At the ML-r²SCAN+rVV10 with HSE06 band edges level, a rhombohedral Th3N4 (01-15)/rhombohedral ZnPdF6 (11-20) heterostructure shows a valence band step from ZnPdF6 to Th3N4 of 3.12 eV. According to ML-r²SCAN+rVV10 with HSE06 band edges, I-42d CuAlTe2(110) on P42/mnm SnO2(100) has a valence band step from SnO2 to CuAlTe2 of 3.10 eV. At the ML-r²SCAN+rVV10 with HSE06 band edges level, an orthorhombic PtO2 (100)/rhombohedral Ba3V2O8 (01-12) heterostructure shows a valence band step from Ba3V2O8 to PtO2 of 0.94 eV. According to ML-r²SCAN+rVV10 with HSE06 band edges, a hexagonal InGaO3 (11-20)/rhombohedral Ba3As2O8 (01-12) heterostructure has a valence band step from Ba3As2O8 to InGaO3 of 0.61 eV. According to ML-r²SCAN+rVV10 with HSE06 band edges, Cm InGa3N4(010) [wurtzite (11-20)] on Fm-3m BaTe(100) has a valence band step from BaTe to InGa3N4 of -0.66 eV. According to ML-r²SCAN+rVV10 with HSE06 band edges, an orthorhombic Ca2Ge (001)/tetragonal MgF2 (101) heterostructure has a valence band step from MgF2 to Ca2Ge of 7.04 eV. At the ML-r²SCAN+rVV10 with HSE06 band edges level, F-43m SiC(110) on P63mc InN(11-20) shows a valence band step from InN to SiC of 0.16 eV. At the ML-r²SCAN+rVV10 with HSE06 band edges level, an orthorhombic InGaN2 (010) [wurtzite (10-10)]/orthorhombic BiTaO4 (010) heterostructure shows a valence band step from BiTaO4 to InGaN2 of 1.51 eV. At the ML-r²SCAN+rVV10 with HSE06 band edges level, a cubic MnS (100)/rhombohedral RbDyS2 (11-20) heterostructure, coincidence cell 2 (remark: 4f levels left out) shows a valence band step from RbDyS2 to MnS of 0.88 eV. At the ML-r²SCAN+rVV10 with HSE06 band edges level, a tetragonal ZnGa2S4 (100)/orthorhombic FeAs2 (010) heterostructure shows a valence band step from FeAs2 to ZnGa2S4 of -0.88 eV. At the ML-r²SCAN+rVV10 with HSE06 band edges level, Pmc21 ScAlN2(010) [wurtzite (10-10)] on Fm-3m RbCl(100), fit 4 shows a valence band step from RbCl to ScAlN2 of 3.55 eV. According to ML-r²SCAN+rVV10 with HSE06 band edges, a monoclinic SrGa4O7 (001)/orthorhombic YScO3 (001) heterostructure, coincidence cell 2 has a valence band step from YScO3 to SrGa4O7 of -0.45 eV.